Machine-learning estimates, not calculations

- wurtzite GaN (P63mc), Hf_Ga-Be_i complex: surrogate HSE06 binding energy, neutral complex from neutral partners -0.18 eV
- wurtzite AlN, complex of Mg occupying one Al site and the N interstitial at nearest-neighbour separation: estimated HSE06 binding energy (positive if they attract) (Mg_Al(-1) + N_i(0) → Mg_Al–N_i(-1)) 0.39 eV
- Hf0.5Zr0.5O2 in hafnia's polar orthorhombic form, with Hf and Zr in alternate (001) planes, Zn at a site normally held by Hf adjacent to one La atom in place of a host Zr atom: estimated HSE06 fixed-charge binding energy for La_Zr(0) + Zn_Hf(+1) → La_Zr–Zn_Hf(+1) 1.19 eV
- 4H-SiC, Ge at a site normally held by C immediately neighbouring the Al-on-Si substitution: ML-HSE06 binding energy evaluated at the conduction band's bottom -0.26 eV
- quartz (SiO2) (P3221), nearest-neighbour configuration of Sr occupying one Si site and an interstitial O atom: ML-estimated HSE06 charge-conserving binding energy for Sr_Si(-1) + O_i(0) → Sr_Si–O_i(-1) 2.24 eV
- monoclinic HfO2 (P21/c), Cu_i-O_i complex: ML-estimated HSE06 binding energy (positive if they attract) (Cu_i(+2) + O_i(+1) → Cu_i–O_i(+3)) -0.01 eV
- β-Ga2O3, Mg in place of one Ga atom beside an As_O substitution: estimated HSE06 neutral complex dissociation energy 1.94 eV
- diamond cubic Si (Fd-3m), Pd on Si's site next to vanadium (V, which isn't a vacancy) on Si's site: ML-predicted HSE06 E<sub>bind</sub> (Pd<sub>Si</sub><sup>0</sup> + vanadium<sub>Si</sub><sup>1+</sup> -> (Pd<sub>Si</sub>–vanadium<sub>Si</sub>)<sup>1+</sup>, energy cost of separating the pair) 0.9 eV
- bulk hexagonal BN, 1NN complex of the Cr interstitial with a single Mn atom replacing B: ML-HSE06 binding energy of the pair in charge state +1 2.61 eV
- rutile TiO2, Cr_i interstitial beside substitutional Sn on the Ti sublattice: ML-estimated HSE06 energy released by the reaction Sn_Ti(0) + Cr_i(+1) → Sn_Ti–Cr_i(+1) -0.02 eV
- C (Fd-3m), nearest-neighbour pair of Al substituting for C and Li at an interstitial site: ML-HSE06 energy lowering upon pairing, Al_C(-1) + Li_i(+1) → Al_C–Li_i(0) 1.92 eV
- sphalerite-type CdTe, Fe_Cd-Si_Cd complex: ML-HSE06 complex binding energy, Fe_Cd(0) + Si_Cd(0) → Fe_Cd–Si_Cd(0) 0.19 eV
- alpha-Al2O3, fluorine substituting for oxygen next to lithium substituting for aluminum: surrogate HSE06 E_B (neutral) 8.03 eV
- beta-Si3N4, Ti substituting for Si and substitutional Sn on the Si site on neighbouring sites: ML-HSE06 equilibrium binding energy at mid-gap -0.02 eV
- zinc-blende GaP, Si on Ga's site next to interstitial F: surrogate HSE06 binding energy (positive if they attract) (Fermi level at the conduction band's bottom) 0.57 eV
- bixbyite In2O3 (Ia-3), As substituting for In paired with Lu replacing an In atom: ML-HSE06 pair binding energy for a Fermi level at the host's own trapped hole's level 0.17 eV
- m-ZrO2, S_O substitution beside a gallium atom occupying a zirconium site: estimated HSE06 binding energy (attraction positive) for Ga_Zr(-1) + S_O(+4) → Ga_Zr–S_O(+3) 2.91 eV
- rutile GeO2, nearest-neighbor pair of C in place of one O atom and Al replacing a Ge atom: ML-predicted HSE06 complex binding energy for total charge -2 -1.03 eV
- zinc-blende InP, B on In's site next to Zn on In's site: ML-estimated HSE06 binding energy (positive if they attract) (Fermi level at mid-gap) -0.05 eV
- SiGe, ordered as zinc blende (the real alloy is random), Al_Ge-Zn_Si pair: ML-estimated HSE06 binding energy of the complex formed via Al_Ge(-1) + Zn_Si(0) → Al_Ge–Zn_Si(-1) 0.38 eV
- 2H-WS2 (P63/mmc), C in place of one W atom paired with an extra, interstitial H atom: ML-predicted HSE06 energy gain upon C_W(-1) + H_i(0) → C_W–H_i(-1) 2.91 eV
- rhombohedral perovskite LaAlO3, nearest-neighbor pair of a vacant Al site and an As atom occupying an Al site: ML-HSE06 energy lowering upon pairing, As_Al(0) + v_Al(-3) → As_Al–v_Al(-3) 0.16 eV
- 2H-MoS2 (P63/mmc), Si on Mo's site next to Zn on Mo's site: ML-HSE06 neutral complex dissociation energy 0.68 eV
- fluorite CaF2, 1NN complex of substitutional Cu on the Ca site with N at an interstitial site: estimated HSE06 stabilization energy of the pair in Cu_Ca(+1) + N_i(+3) → Cu_Ca–N_i(+4) 0.31 eV